Calculated results with some random noise added

Task: estimate the approximate HSE06 result for a nearest-neighbor N_O–Mg_Si pair in low quartz (silicon(IV) oxide) (remark: Mg_Si–N_O can rearrange into a lower defect; the host may rearrange around Mg_Si(+1); a lower state of Mg_Si(+1) may be missing).
Answer: binding energy (positive if they attract) (Mg_Si(+1) + N_O(+1) → Mg_Si–N_O(+2)) 4.76 eV

Q: What does approximate HSE06 give for a nearest-neighbor S_N–Mg_Ga pair in gallium mononitride (GaN)?
A: The binding energy (positive if they attract) (Fermi level at mid-gap) is 0.82 eV.

Task: estimate the approximate HSE06 result for Sc on Hf's site next to interstitial H in HfO2 (Pca21).
Answer: transition level above valence band (+1/0) 0.49 eV

Task: estimate the approximate HSE06 result for a nearest-neighbor v_C–P_Si pair in 4H-carborundum (P6_3mc, #186).
Answer: binding energy (positive if they attract) (P_Si(+1) + v_C(0) → P_Si–v_C(+1)) 0.71 eV

Task: estimate the approximate r2SCAN result for Ca migration by the vacancy mechanism in CdTe (F-43m) (zinc-blende, on Cd's site, paired with a vacancy of Cd, charge -2).
Answer: migration barrier (in all three dimensions) 1.06 eV

Q: What does approximate r2SCAN give for interstitial Ga diffusion in zinc monoselenide (ZnSe) (+1 charge state)?
A: The migration barrier (in all three dimensions) is 0.93 eV.

Q: What does approximate HSE06 give for a nearest-neighbor Y_Ge–Hf_Ge pair in alpha-quartz germanium(IV) oxide (P3_121, #152) (remark: the host may rearrange around Hf_Ge–Y_Ge(+1); a lower state of Hf_Ge–Y_Ge(+1) may be missing; the host may rearrange around Hf_Ge–Y_Ge(+2))?
A: The transition level below conduction band (+2/+1) is 4.97 eV.

Task: estimate the approximate HSE06 result for a nearest-neighbor As_C–As_C pair in carbon (C) (Fd-3m, #227) (remark: As_C–As_C(0) has rearranged away from the named sites; the host may rearrange around As_C–As_C(0); As_C–As_C(0) may not be converged).
Answer: binding energy (positive if they attract) (between neutral defects) 1.08 eV

Q: What does approximate HSE06 give for Co migration by the interstitial mechanism in CaF2 (Fm-3m) (fluorite-type, charge +1, unpaired electrons: 2)?
A: The migration barrier (in all three dimensions) is 2.38 eV.

Q: What does approximate HSE06 give for C on Al's site next to Mg on Al's site in α-Al2O3 (R-3c)?
A: The binding energy (positive if they attract) (Fermi level at the valence band's top) is 0.61 eV.

Task: estimate the approximate HSE06 result for a nearest-neighbor H_i–Hf_Y pair in bixbyite yttrium sesquioxide.
Answer: transition level below conduction band (0/-1) 0.47 eV

Task: estimate the approximate HSE06 result for a nearest-neighbor F_O–Al_La pair in hexagonal lanthanum sesquioxide.
Answer: transition level below conduction band (+1/0) 0.58 eV

Q: What does approximate HSE06 give for vacancy-mediated Fe diffusion on the Y sublattice in rhombohedral yttrium oxide fluoride (R-3m, #166) (-3 charge state, unpaired electrons: 5)?
A: The migration barrier (within the (0 0 1) plane) is 2.99 eV.

Q: What does approximate HSE06 give for a nearest-neighbor S_Si–Pt_Si pair in elemental silicon (Si)?
A: The transition level above valence band (+1/0) is 0.92 eV.

Task: estimate the approximate HSE06 result for a vacancy of O next to a vacancy of O in HfZrO4 (Pc) (an ordered alloy).
Answer: binding energy (positive if they attract) (Fermi level at mid-gap) 0.04 eV

Q: What does approximate r2SCAN give for H migration by the interstitial mechanism in Co (P63/mmc) (hcp)?
A: The migration barrier (in all three dimensions) is 0.76 eV.